Estimated by a model fitted to DFT

LaPd3(110)/hexagonal BN(0001) interface by ML-r2SCAN+rVV10 (remark: this method failed a lab check: work of separation) → work of separation W_sep 0.69 J/m²
NbRu(110)/ZnSiAs2(110) interface by ML-r2SCAN+rVV10 (remark: this method failed a lab check: work of separation) → work of separation W_sep 2.83 J/m²
TaB(001)/MgF2(110) interface by ML-r2SCAN+rVV10 (remark: this method failed a lab check: work of separation) → work of separation W_sep 0.86 J/m²
Pm-3m TiIr3(111) on P63/mmc Hf(0001) by ML-r2SCAN+rVV10 → work of separation W_sep 5.7 J/m²
Nb2Se(001)/LaH2(110) interface by ML-r2SCAN+rVV10 → work of separation W_sep 1.08 J/m²
Sc2S3(001)/BaCu2Se2(001) interface by ML-r2SCAN+rVV10 → work of separation W_sep 1.07 J/m²
cubic ZnS(110)/LuTaO4(010) interface by ML-r2SCAN+rVV10 → work of separation W_sep 0.48 J/m²
Ti3O(10-10)/ZrMo2(111) interface by ML-r2SCAN+rVV10 → work of separation W_sep 4.49 J/m²
HfTe2(0001)/Hf3AlN(010) interface by ML-r2SCAN+rVV10 → work of separation W_sep 1.85 J/m²
K2Se(110)/NdGaO3(100) interface by ML-r2SCAN+rVV10 → work of separation W_sep 0.98 J/m²
BaCl2(001)/Ag2BaSnS4(100) interface by ML-r2SCAN+rVV10 → work of separation W_sep 0.42 J/m²
PtSe2(0001)/PbF2(111) interface by ML-r2SCAN+rVV10 (remark: this method failed a lab check: work of separation) → work of separation W_sep 0.31 J/m²